ML-r2SCAN predicts that Rh3In2Ge2 [C2/m] has an E-modulus of 122 GPa.